crystal & symmetry & functional & plasma frequency [eV] \\
\hline
Co₂CuScB₂ & Cmmm, no. 65 & ML-DFT-r2SCAN & 3.84 \\
Al₃YLa₁₂ & P4/mmm, no. 123 & ML-DFT-r2SCAN & 3.00 \\
Tc₂CdYO₈ & P3̄m1, no. 164 & ML-r2SCAN+rVV10 & 1.00 \\
In₃Au₈La₃ & Immm, no. 71 & ML-DFT-r2SCAN & 3.55 \\
ZnAuRuY₂ & Imm2, no. 44 & ML-DFT-r2SCAN & 3.76 \\
BiY₆Sb₂Se₃ & C2/m, no. 12 & ML-r2SCAN+rVV10 & 3.76 \\
Ca₃₂Mn₄NiTe₄Rh₇ & Pnma, no. 62 & ML-DFT-r2SCAN & 1.34 \\
Cu₆Zn₂LaBa₃Ge₄ & Cc, no. 9 & ML-DFT-r2SCAN & 2.38 \\